- tetragonal Ti35GaCo3Si14Sn9 in I4/mcm, neutral missing silicon atom (V_Si), Si-rich: ML-r²SCAN formation energy E_f 3.02 eV